At the ML-r²SCAN with hybrid band edges level, an amorphous Zn<sub>0.9</sub>Al<sub>0.1</sub>O<sub>1.05</sub>/Ga<sub>2</sub>AsSb gate stack (remark: a learned potential made the glass; this method failed a lab check) shows a CBO (Zn<sub>0.9</sub>Al<sub>0.1</sub>O<sub>1.05</sub> relative to Ga<sub>2</sub>AsSb) of 0.1 eV.
According to ML-r²SCAN with hybrid band edges, an amorphous Si<sub>0.8</sub>La<sub>0.2</sub>O<sub>1.9</sub>/GaN gate stack (remark: a learned potential made the glass; this method failed a lab check) has a CBO (Si<sub>0.8</sub>La<sub>0.2</sub>O<sub>1.9</sub> relative to GaN) of 3.6 eV.
According to ML-r²SCAN with hybrid band edges, amorphous Y0.8Si0.2O1.16N0.29 on SiGe (remark: a learned potential made the glass; this method failed a lab check) has a CBO (Y<sub>0.8</sub>Si<sub>0.2</sub>O<sub>1.16</sub>N<sub>0.29</sub> relative to SiGe) of 1.9 eV.
At the ML-r²SCAN with hybrid band edges level, amorphous Pr0.8Al0.2O1.5 on 4H-SiC (remark: a learned potential made the glass; this method failed a lab check; 4f levels left out) shows a CBO (Pr<sub>0.8</sub>Al<sub>0.2</sub>O<sub>1.5</sub> relative to 4H-SiC) of 0.3 eV.
According to ML-r²SCAN with hybrid band edges, an amorphous Hf<sub>0.6</sub>Ga<sub>0.4</sub>Se<sub>1.8</sub>/Ga<sub>2</sub>AsSb gate stack (remark: a learned potential made the glass; this method failed a lab check) has a CBO (Hf<sub>0.6</sub>Ga<sub>0.4</sub>Se<sub>1.8</sub> relative to Ga<sub>2</sub>AsSb) of 1.5 eV.
According to ML-r²SCAN with hybrid band edges, an amorphous P<sub>0.8</sub>Y<sub>0.2</sub>O<sub>2.3</sub>/single-layer MoS<sub>2</sub> gate stack (remark: a learned potential made the glass; this method failed a lab check) has a CBO (P<sub>0.8</sub>Y<sub>0.2</sub>O<sub>2.3</sub> relative to MoS<sub>2</sub>) of 3.2 eV.
According to ML-r²SCAN with hybrid band edges, an amorphous Si<sub>0.8</sub>Sc<sub>0.2</sub>O<sub>1.16</sub>N<sub>0.5</sub>/Si gate stack (remark: a learned potential made the glass; this method failed a lab check) has a CBO (Si<sub>0.8</sub>Sc<sub>0.2</sub>O<sub>1.16</sub>N<sub>0.5</sub> relative to Si) of 2.2 eV.
At the ML-r²SCAN with hybrid band edges level, an amorphous Ti<sub>0.9</sub>Sm<sub>0.1</sub>O<sub>1.19</sub>N<sub>0.51</sub>/Si<sub>3</sub>Ge gate stack (remark: a learned potential made the glass; this method failed a lab check; 4f levels left out) shows a CBO (Ti<sub>0.9</sub>Sm<sub>0.1</sub>O<sub>1.19</sub>N<sub>0.51</sub> relative to Si<sub>3</sub>Ge) of 0.1 eV.
At the ML-r²SCAN with hybrid band edges level, an amorphous La<sub>0.6</sub>Ta<sub>0.4</sub>O<sub>1.9</sub>/single-layer MoSe<sub>2</sub> gate stack (remark: a learned potential made the glass; this method failed a lab check) shows a CBO (La<sub>0.6</sub>Ta<sub>0.4</sub>O<sub>1.9</sub> relative to MoSe<sub>2</sub>) of 2.7 eV.
At the ML-r²SCAN with hybrid band edges level, an amorphous Hf<sub>2</sub>P<sub>2</sub>O<sub>9</sub>/GaN gate stack (remark: a learned potential made the glass; this method failed a lab check) shows a CBO (Hf<sub>2</sub>P<sub>2</sub>O<sub>9</sub> relative to GaN) of 3.4 eV.
According to ML-r²SCAN with hybrid band edges, amorphous Sc0.8P0.2O1.5 on GaN (remark: a learned potential made the glass; this method failed a lab check) has a CBO (Sc<sub>0.8</sub>P<sub>0.2</sub>O<sub>1.5</sub> relative to GaN) of 2.4 eV.
At the ML-r²SCAN with hybrid band edges level, an amorphous B<sub>0.6</sub>La<sub>0.4</sub>O<sub>0.91</sub>N<sub>0.39</sub>/Ge gate stack (remark: a learned potential made the glass; this method failed a lab check) shows a CBO (B<sub>0.6</sub>La<sub>0.4</sub>O<sub>0.91</sub>N<sub>0.39</sub> relative to Ge) of 2.9 eV.
At the ML-r²SCAN with hybrid band edges level, an amorphous Sr<sub>0.8</sub>Ga<sub>0.2</sub>O<sub>0.8</sub>N<sub>0.2</sub>/4H-SiC gate stack (remark: a learned potential made the glass; this method failed a lab check) shows a CBO (Sr<sub>0.8</sub>Ga<sub>0.2</sub>O<sub>0.8</sub>N<sub>0.2</sub> relative to 4H-SiC) of -0.8 eV.
At the ML-r²SCAN with hybrid band edges level, amorphous Si0.9Al0.1N1.3 on monolayer MoS2 (remark: a learned potential made the glass; this method failed a lab check) shows a CBO (Si<sub>0.9</sub>Al<sub>0.1</sub>N<sub>1.3</sub> relative to MoS<sub>2</sub>) of 1.8 eV.
At the ML-r²SCAN with hybrid band edges level, an amorphous ZrN<sub>2</sub>/GaN gate stack (remark: a learned potential made the glass; this method failed a lab check) shows a CBO (ZrN<sub>2</sub> relative to GaN) of -0.1 eV.
According to ML-r²SCAN with hybrid band edges, amorphous Tm0.8Hf0.2O1.6 on Ge (remark: a learned potential made the glass; this method failed a lab check; 4f levels left out) has a CBO (Tm<sub>0.8</sub>Hf<sub>0.2</sub>O<sub>1.6</sub> relative to Ge) of 2.7 eV.
At the ML-r²SCAN with hybrid band edges level, an amorphous Ta<sub>0.6</sub>La<sub>0.4</sub>O<sub>2.1</sub>/4H-SiC gate stack (remark: a learned potential made the glass; this method failed a lab check) shows a CBO (Ta<sub>0.6</sub>La<sub>0.4</sub>O<sub>2.1</sub> relative to 4H-SiC) of 0.4 eV.
According to ML-r²SCAN with hybrid band edges, an amorphous Zr<sub>0.8</sub>Ca<sub>0.2</sub>O<sub>1.8</sub>/4H-SiC gate stack (remark: a learned potential made the glass; this method failed a lab check) has a CBO (Zr<sub>0.8</sub>Ca<sub>0.2</sub>O<sub>1.8</sub> relative to 4H-SiC) of 0.3 eV.
At the ML-r²SCAN with hybrid band edges level, an amorphous Sc<sub>0.7</sub>Er<sub>0.3</sub>O<sub>1.5</sub>/InAs gate stack (remark: a learned potential made the glass; this method failed a lab check; 4f levels left out) shows a CBO (Sc<sub>0.7</sub>Er<sub>0.3</sub>O<sub>1.5</sub> relative to InAs) of 3.4 eV.
At the ML-r²SCAN with hybrid band edges level, amorphous Ti0.8Sn0.2O2 on GaP (remark: a learned potential made the glass; this method failed a lab check) shows a CBO (Ti<sub>0.8</sub>Sn<sub>0.2</sub>O<sub>2</sub> relative to GaP) of 0.1 eV.
At the ML-r²SCAN with hybrid band edges level, an amorphous Ta<sub>0.8</sub>Nb<sub>0.2</sub>O<sub>2.5</sub>/4H-SiC gate stack (remark: a learned potential made the glass; this method failed a lab check) shows a CBO (Ta<sub>0.8</sub>Nb<sub>0.2</sub>O<sub>2.5</sub> relative to 4H-SiC) of 0.2 eV.
At the ML-r²SCAN with hybrid band edges level, an amorphous Zr<sub>0.7</sub>Al<sub>0.3</sub>O<sub>1.85</sub>/single-layer MoS<sub>2</sub> gate stack (remark: a learned potential made the glass; this method failed a lab check) shows a CBO (Zr<sub>0.7</sub>Al<sub>0.3</sub>O<sub>1.85</sub> relative to MoS<sub>2</sub>) of 2.0 eV.
At the ML-r²SCAN with hybrid band edges level, an amorphous Sc<sub>2</sub>Mg<sub>2</sub>O<sub>5</sub>/GaN gate stack (remark: a learned potential made the glass; this method failed a lab check) shows a CBO (Sc<sub>2</sub>Mg<sub>2</sub>O<sub>5</sub> relative to GaN) of 1.5 eV.
According to ML-r²SCAN with hybrid band edges, amorphous P0.8Co0.2O2.3 on InP (remark: a learned potential made the glass; this method failed a lab check) has a CBO (P<sub>0.8</sub>Co<sub>0.2</sub>O<sub>2.3</sub> relative to InP) of 4.0 eV.